{"formula": "Y2SiO5(−111) with a Rh(111) overlayer", "xc": "ML-r2SCAN+rVV10 with HSE06 band edges", "barrier height Φ_Bn [eV]": 3.38}
{"formula": "Zn(0001) on ZnF2(100) (rutile structure)", "xc": "ML-r2SCAN+rVV10 with HSE06 band edges", "barrier height Φ_Bn [eV]": 0.43}
{"formula": "Re(0001) on Ga2O3(010) (β-gallia structure)", "xc": "ML-r2SCAN+rVV10 with HSE06 band edges", "barrier height Φ_Bn [eV]": 0.94}
{"formula": "BaO-terminated BaZrO3(001) with a Pt(111) overlayer", "xc": "ML-r2SCAN+rVV10 with HSE06 band edges", "barrier height Φ_Bn [eV]": 2.58}
{"formula": "Cu(001) on KTaO3(110) (cubic perovskite structure)", "xc": "ML-r2SCAN+rVV10 with HSE06 band edges", "barrier height Φ_Bn [eV]": -0.38}
{"formula": "SnO2-terminated BaSnO3(001) with a CuPd(110) overlayer", "xc": "ML-r2SCAN+rVV10 with HSE06 band edges", "barrier height Φ_Bn [eV]": 0.35}
{"formula": "CuZn(110) on SiO2(110) (rutile structure)", "xc": "ML-r2SCAN+rVV10 with HSE06 band edges", "barrier height Φ_Bn [eV]": 3.31}
{"formula": "LiYF4(112) with an Ag(111) overlayer", "xc": "ML-r2SCAN+rVV10 with HSE06 band edges", "barrier height Φ_Bn [eV]": 4.11}
{"formula": "Co(0001) on YOF(0001) (rhombohedral oxyfluoride structure)", "xc": "ML-r2SCAN+rVV10 with HSE06 band edges", "barrier height Φ_Bn [eV]": 3.08}
{"formula": "SnO2(101) with a Na(110) overlayer", "xc": "ML-r2SCAN+rVV10 with HSE06 band edges", "barrier height Φ_Bn [eV]": -0.51}
{"formula": "NiAl(110) on Y2SiO5(−111) (X2 oxyorthosilicate structure)", "xc": "ML-r2SCAN+rVV10 with HSE06 band edges", "barrier height Φ_Bn [eV]": 2.72}
{"formula": "Ru(0001) on MgCO3(10−14) (calcite structure)", "xc": "ML-r2SCAN+rVV10 with HSE06 band edges", "barrier height Φ_Bn [eV]": 2.67}
{"formula": "AlF3(01−12) with a CuAu(101) overlayer", "xc": "ML-r2SCAN+rVV10 with HSE06 band edges", "barrier height Φ_Bn [eV]": 2.21}
{"formula": "ZnF2(100) with a Fe(110) overlayer", "xc": "ML-r2SCAN+rVV10 with HSE06 band edges", "barrier height Φ_Bn [eV]": 1.75}
{"formula": "ZnO(10−10) with a Ga(010) overlayer", "xc": "ML-r2SCAN+rVV10 with HSE06 band edges", "barrier height Φ_Bn [eV]": -0.09}
{"formula": "Li3PO4(010) with a TiN(001) overlayer", "xc": "ML-r2SCAN+rVV10 with HSE06 band edges", "barrier height Φ_Bn [eV]": 2.70}
{"formula": "Li2CO3(001) with a Pb(001) overlayer", "xc": "ML-r2SCAN+rVV10 with HSE06 band edges", "barrier height Φ_Bn [eV]": 3.48}
{"formula": "PbO(001) with a Sr(111) overlayer", "xc": "ML-r2SCAN+rVV10 with HSE06 band edges", "barrier height Φ_Bn [eV]": 0.05}
{"formula": "PbF2(110) with a Nb(110) overlayer", "xc": "ML-r2SCAN+rVV10 with HSE06 band edges", "barrier height Φ_Bn [eV]": 2.15}
{"formula": "Ni(111) on Sc2Si2O7(111) (thortveitite structure)", "xc": "ML-r2SCAN+rVV10 with HSE06 band edges", "barrier height Φ_Bn [eV]": 2.29}
{"formula": "V(110) on SiO2(111) (α-cristobalite structure)", "xc": "ML-r2SCAN+rVV10 with HSE06 band edges", "barrier height Φ_Bn [eV]": 3.70}
{"formula": "LaAlO3(10−14) with a CoAl(110) overlayer", "xc": "ML-r2SCAN+rVV10 with HSE06 band edges", "barrier height Φ_Bn [eV]": 1.55}
{"formula": "Rh(111) on CaTiO3(100) (orthorhombic perovskite structure)", "xc": "ML-r2SCAN+rVV10 with HSE06 band edges", "barrier height Φ_Bn [eV]": 0.44}
{"formula": "Cr(110) on AlN(10−10) (wurtzite structure)", "xc": "ML-r2SCAN+rVV10 with HSE06 band edges", "barrier height Φ_Bn [eV]": 2.79}
{"formula": "CaSnO3(001) with an Au(001) overlayer", "xc": "ML-r2SCAN+rVV10 with HSE06 band edges", "barrier height Φ_Bn [eV]": 1.30}
{"formula": "Li2O(111) with a Sn(100) overlayer", "xc": "ML-r2SCAN+rVV10 with HSE06 band edges", "barrier height Φ_Bn [eV]": 5.09}
{"formula": "CaWO4(001) with a Co(0001) overlayer", "xc": "ML-r2SCAN+rVV10 with HSE06 band edges", "barrier height Φ_Bn [eV]": 1.36}
{"formula": "Li3PO4(010) with a Re(0001) overlayer", "xc": "ML-r2SCAN+rVV10 with HSE06 band edges", "barrier height Φ_Bn [eV]": 4.08}
{"formula": "Mg(0001) on CdF2(111) (fluorite structure)", "xc": "ML-r2SCAN+rVV10 with HSE06 band edges", "barrier height Φ_Bn [eV]": -0.09}
{"formula": "BaO(110) with a Hf(0001) overlayer", "xc": "ML-r2SCAN+rVV10 with HSE06 band edges", "barrier height Φ_Bn [eV]": -0.15}
{"formula": "zinc blende-type BN(110) with a CuPd(110) overlayer", "xc": "ML-r2SCAN+rVV10 with HSE06 band edges", "barrier height Φ_Bn [eV]": 3.00}
{"formula": "MgO(001) with a Cu(111) overlayer", "xc": "ML-r2SCAN+rVV10 with HSE06 band edges", "barrier height Φ_Bn [eV]": 3.74}